Provenance: each value below was estimated by a machine-learned model emulating the named method, and none was calculated or measured. Some random noise has been added.

The ML-estimated HSE06 value of the binding energy Eb (neutral pair from neutral constituents, positive = bound) for interstitial Au next to interstitial C in diamond-cubic Ge (Fd-3m) is about 1.70 eV.
The predicted segregation energy (minimum dopant energy over interface sites minus its energy within the semiconductor) for Ti2Pd (relaxed from COD 1522585) on SiGe(100) with the B interstitial at the interface (remark: an idealized interface), using ML-estimated r2SCAN, is about -2.9 eV.
In the ML-estimated HSE06 description of Br on O's site next to interstitial B in alpha-quartz GeO2 (P3121), the binding energy (positive if they attract) (between neutral defects) is -0.4 eV.
The ML-estimated r2SCAN+rVV10 relaxed separation work (lower of the values for leaving the impurity on the film or on the substrate) for an overlayer of Au(111) on Re-terminated rhenium diboride-structured ReB2(0001) with Si at 0.43 monolayer coverage at the buried interface (remark: this method has passed no lab check, and failed one on pairs that react) is 2.8 J/m^2.
With the ML-estimated r2SCAN+rVV10 functional, the relaxed work of separation (cost per unit area of detaching the film, with the impurity on the more favourable face) for the Sc(0001)/In2O3(110) (bixbyite type) junction incorporating a sheet density of 8.3e14 Cl atoms per cm² (remark: this method failed a lab check: a work of adhesion's change between two substrates) works out to about 4.31 J/m^2.
In the case of CuZn(110) on A-type sesquioxide-structured La2O3(0001) with B at a dose of 4.3e14 cm^-2 between them (remark: this method failed a lab check: a work of adhesion's change between two substrates), the relaxed work of separation (cost per unit area of detaching the film, with the impurity on the more favourable face) from ML-estimated r2SCAN+rVV10 is 1.23 J/m^2.
